Machine-learning estimates, not calculations

Calculations on I4/mcm W5Si3(110) on P2/c ZnWO4(010) with ML-estimated r2SCAN+rVV10 (remark: this method failed a lab check: work of separation) yield an ideal work of separation of 1.47 J/m2.

Calculations on I4/mcm Ta5Ge3(110) on P-62m SrP(10-10) with ML-estimated r2SCAN+rVV10 (remark: this method failed a lab check: work of separation) yield an ideal work of separation of 2.3 J/m2.

With ML-estimated r2SCAN+rVV10, we obtain for I4/m Nb5Se4(110) on Pm-3m YPt3(110) an ideal work of separation of 2.38 J/m2.

Calculations on a Ti2O(0001) [P-3m1]/CaHBr(001) [P4/nmm] stack with ML-estimated r2SCAN+rVV10 (remark: this method failed a lab check: work of separation) yield an ideal work of separation of 0.43 J/m2.

Calculations on a Te(10-10) [P3121]/RbHoO2(10-14) [R-3m] stack with ML-estimated r2SCAN+rVV10 yield an ideal work of separation of 0.41 J/m2.

Calculations on a Mg(10-10) [P63/mmc]/RuAs2(010) [Pnnm] stack with ML-estimated r2SCAN+rVV10 (remark: this method failed a lab check: work of separation) yield an ideal work of separation of 1.9 J/m2.

Calculations on a PtCoO2(0001) [R-3m]/SrTl(111) [Pm-3m] stack with ML-estimated r2SCAN+rVV10 yield an ideal work of separation of 3.48 J/m2.

With ML-estimated r2SCAN+rVV10, we obtain for a LaScO3(100) [Pnma]/SrTiO3(110) [Pm-3m] stack an ideal work of separation of 2.91 J/m2.

Calculations on a GdScO3(110) [Pnma]/Si2N2O(100) [Cmc21] stack with ML-estimated r2SCAN+rVV10 yield an ideal work of separation of 2.86 J/m2.

With ML-estimated r2SCAN+rVV10, we obtain for a Mo(110) [Im-3m]/V2C(110) [Pbcn] stack an ideal work of separation of 5.06 J/m2.

Calculations on Sn(100) in contact with CoSi(001) with ML-estimated r2SCAN+rVV10 (remark: this method has passed no lab check, and failed one on pairs that react) yield an ideal work of separation of 1.82 J/m2.

With ML-estimated r2SCAN+rVV10, we obtain for a Cd(0001) [P63/mmc]/MgGeP2(110) [I-42d] stack (remark: this method failed a lab check: work of separation) an ideal work of separation of 0.78 J/m2.

Calculations on a TaTe4(100) [P4/mcc]/PbTe(110) [Fm-3m] stack with ML-estimated r2SCAN+rVV10 (remark: this method failed a lab check: work of separation) yield an ideal work of separation of 0.45 J/m2.

With ML-estimated r2SCAN+rVV10, we obtain for P63mc Ru7B3(10-10) on Ibam Ba2ZnSb2(010) (remark: this method failed a lab check: work of separation) an ideal work of separation of 1.8 J/m2.

With ML-estimated r2SCAN+rVV10, we obtain for a PtSn(10-11) [P63/mmc]/Ta5B6(010) [Cmmm] stack an ideal work of separation of 3.66 J/m2.

Calculations on a Pd(111) [Fm-3m]/Ni3N(0001) [P6322] stack with ML-estimated r2SCAN+rVV10 yield an ideal work of separation of 4.44 J/m2.

With ML-estimated r2SCAN+rVV10, we obtain for Cmcm Pd3S(110) on I-42d AgGaSe2(101) (remark: this method failed a lab check: work of separation) an ideal work of separation of 1.53 J/m2.

With ML-estimated r2SCAN+rVV10, we obtain for Pt3Sn(111) in contact with Nb-terminated NbB2(0001) (remark: this method has passed no lab check, and failed one on pairs that react) an ideal work of separation of 4.93 J/m2.

Calculations on P-6m2 WN(10-10) on F-43m ScAuSn(100) with ML-estimated r2SCAN+rVV10 (remark: this method failed a lab check: work of separation) yield an ideal work of separation of 1.39 J/m2.

With ML-estimated r2SCAN+rVV10, we obtain for a MoB2(10-14) [R-3m]/Ag3Sn(100) [Pmmn] stack an ideal work of separation of 2.18 J/m2.

With ML-estimated r2SCAN+rVV10, we obtain for a NbSe2(0001) [P63/mmc]/CuS2(100) [Pa-3] stack an ideal work of separation of 0.33 J/m2.

With ML-estimated r2SCAN+rVV10, we obtain for a Mg4Ta2O9(0001) [P-3c1]/Se(10-10) [P3121] stack an ideal work of separation of 0.6 J/m2.

With ML-estimated r2SCAN+rVV10, we obtain for P4/nmm LaOBr(001) on P63/mmc MoS2(0001) an ideal work of separation of 0.23 J/m2.

Calculations on a Ge2ON2(100) [Cmc21]/InGaSb2(100) [P-4m2] [zincblende (110)] stack with ML-estimated r2SCAN+rVV10 yield an ideal work of separation of 1.91 J/m2.

Calculations on a ZnGeP2(110) [I-42d]/AgAlS2(110) [I-42d] stack with ML-estimated r2SCAN+rVV10 yield an ideal work of separation of 0.97 J/m2.

Calculations on a PdSb2(100) [Pa-3]/Ta2Se(001) [P4/nmm] stack with ML-estimated r2SCAN+rVV10 yield an ideal work of separation of 0.48 J/m2.

With ML-estimated r2SCAN+rVV10, we obtain for a BaAg2(011) [Imma]/InP(110) [F-43m] stack (remark: this method failed a lab check: work of separation) an ideal work of separation of 1.13 J/m2.

With ML-estimated r2SCAN+rVV10, we obtain for a MgH2(110) [P42/mnm]/Sc2Si2O7(010) [C2/m] stack an ideal work of separation of 1.31 J/m2.

Calculations on an AuZn(100) [Pm-3m]/NdS(100) [Fm-3m] stack with ML-estimated r2SCAN+rVV10 yield an ideal work of separation of 1.61 J/m2.

Calculations on an Al5C3N(0001) [P63/mmc]/SiO2(101) [I-42d] stack with ML-estimated r2SCAN+rVV10 yield an ideal work of separation of 1.49 J/m2.

Calculations on a HfH2(101) [I4/mmm]/YH2(111) [Fm-3m] stack with ML-estimated r2SCAN+rVV10 yield an ideal work of separation of 1.39 J/m2.

With ML-estimated r2SCAN+rVV10, we obtain for P63/mmc Ti3Al(0001) on Pm-3m TmAu(111) an ideal work of separation of 2.88 J/m2.